compound  space group  theory  birefringence at long wavelengths
tetragonal K2CaMgBi2  #115  ML-r²SCAN+rVV10 shifted to the HSE06 gap  0.047
Sr2CaSe3  Immm  ML-r²SCAN shifted to the HSE06 gap + spin-orbit coupling  0.0019
Sr2Cu2Te2F13  P21212  ML-r²SCAN shifted to the HSE06 gap  0.122
hexagonal K3YGa3B12S12Cl  #182  ML-r²SCAN shifted to the HSE06 gap  0.028
tetragonal Ba3Mn4Zn4As4Te5  #131  ML-r²SCAN+rVV10 shifted to the HSE06 gap  0.072
monoclinic Rb2TiPdI6O20  #9  ML-r²SCAN shifted to the HSE06 gap  0.085
triclinic C34H30S4O12  #2  ML-r²SCAN+rVV10 shifted to the HSE06 gap  0.58
PdAl2I8  C2/m  ML-r²SCAN+rVV10 shifted to the HSE06 gap  0.28
monoclinic Bi2CdO4  #12  ML-r²SCAN shifted to the HSE06 gap  0.106
orthorhombic Mg2PN3  #36  ML-r²SCAN shifted to the HSE06 gap  0.038
monoclinic Rb2Y2NpS6  #12  ML-r²SCAN+rVV10 shifted to the HSE06 gap  0.137
orthorhombic NaLiFe(AsO4)F  #62  ML-r²SCAN+U shifted to the HSE06 gap  0.0186
SrCa3N2Br2  P3m1  ML-r²SCAN shifted to the HSE06 gap  0.035
Sr4Er2In2Te5Se5  Pm  ML-r²SCAN+rVV10 shifted to the HSE06 gap  0.118
CsCdAuS2  Cmme  ML-r²SCAN+rVV10 shifted to the HSE06 gap  0.084
rhombohedral KIr2Se3  #166  ML-r²SCAN shifted to the HSE06 gap  0.74